Surrogate-model predictions for known or invented materials (not first-principles results)

Calculations on the point defect F_Se in HgCu2SiSe2S2 in Fmm2 with ML-HSE (remark: further charges may be stable) yield a (+1/0) donor level above the valence band of 1.26 eV. Calculations on the point defect Cr_Cu in NbCu2KSe4 in Ama2 with ML-r2SCAN+rVV10 with HSE06 band edges (remark: further charges may be stable) yield a (+1/0) donor level above the valence band of 0.56 eV. With ML-r2SCAN with HSE06 band edges, we obtain for the point defect V_Bi in MgBiPO5 in P2_1/c (remark: further charges may be stable) a (+1/0) donor level above the valence band of 1.20 eV. With ML-HSE, we obtain for the point defect In_i in InP in P6_3mc (remark: further charges may be stable) a (+1/0) donor level above the valence band of 1.48 eV. With ML-HSE, we obtain for interstitial I in Li2AlBiI8O24 in P-3c1 (remark: further charges may be stable) a (+1/0) donor level above the valence band of 2.41 eV. Calculations on interstitial H in Lu2Ti4O11 in C2/c with ML-DD-RSH-CAM (remark: further charges may be stable) yield a (+1/0) donor level above the valence band of 4.66 eV. With ML-r2SCAN+rVV10 with HSE06 band edges, we obtain for the point defect As_Se in BaSe in Fm-3m (remark: further charges may be stable) a (+1/0) donor level above the valence band of 0.52 eV. Calculations on the point defect Se_P in ZnGeP2 in I-42d with ML-r2SCAN with HSE06 band edges (remark: further charges may be stable) yield a (+1/0) donor level above the valence band of 1.54 eV. With ML-r2SCAN with HSE06 band edges, we obtain for the point defect V_Si in ZnHg2SiS4 in Pc (remark: further charges may be stable) a (+1/0) donor level above the valence band of 1.01 eV. With ML-r2SCAN with HSE06 band edges, we obtain for the point defect Cl_S in ZnS in Fm-3m (remark: further charges may be stable) a (+1/0) donor level above the valence band of 1.52 eV. Calculations on the point defect V_O in Al2Ca2Sr4SiO11 in R3m with ML-DD-RSH-CAM (remark: further charges may be stable) yield a (+1/0) donor level above the valence band of 5.39 eV. With ML-HSE, we obtain for the point defect H_i in InHg2CuS4 in Pmn2_1 (remark: further charges may be stable) a (+1/0) donor level above the valence band of 0.72 eV. With ML-r2SCAN with HSE06 band edges, we obtain for the point defect V_Si in GaSiAsO5 in P2_1/c (remark: further charges may be stable) a (+1/0) donor level above the valence band of 1.55 eV. With ML-DD-RSH-CAM, we obtain for the point defect Tb_Ga in GaSc3O6 in R-3 (remark: further charges may be stable; 4f levels left out) a (+1/0) donor level above the valence band of 1.25 eV. With ML-r2SCAN+rVV10 with HSE06 band edges, we obtain for the point defect O_As in AsTeSe3Sb in P-1 (remark: further charges may be stable) a (+1/0) donor level above the valence band of 0.40 eV. With ML-HSE, we obtain for In on Cd's site in Cu2CdGeSe3S in Cm (remark: further charges may be stable) a (+1/0) donor level above the valence band of 1.02 eV. With ML-r2SCAN with HSE06 band edges, we obtain for the point defect V_F in BaZnBO3F in P-6 (remark: further charges may be stable) a (+1/0) donor level above the valence band of 4.26 eV. With ML-HSE, we obtain for F on O's site in Ca2V2O7 in C2/m (remark: further charges may be stable) a (+1/0) donor level above the valence band of 3.03 eV. Calculations on the point defect Sn_Sb in PtTmSb in F-43m with ML-HSE (remark: further charges may be stable; 4f levels left out) yield a (+1/0) donor level above the valence band of 0.01 eV. Calculations on Sb on Se's site in TeSe2 in I-42d with ML-DD-RSH-CAM (remark: further charges may be stable) yield a (+1/0) donor level above the valence band of 0.30 eV. With ML-DD-RSH-CAM, we obtain for Sb on Ge's site in MnGeO3 in R-3 (remark: further charges may be stable) a (+1/0) donor level above the valence band of 4.29 eV. With ML-r2SCAN with HSE06 band edges, we obtain for the point defect Mo_V in V2HfO7 in Pa-3 (remark: further charges may be stable) a (+1/0) donor level above the valence band of 3.45 eV. With ML-r2SCAN+rVV10 with HSE06 band edges, we obtain for the point defect N_O in Si10H12La2O16 in P2_1/c (remark: further charges may be stable) a (+1/0) donor level above the valence band of 0.95 eV. Calculations on the point defect H_i in GaSe2 in P1 with ML-r2SCAN+rVV10 with HSE06 band edges (remark: further charges may be stable) yield a (+1/0) donor level above the valence band of 0.74 eV.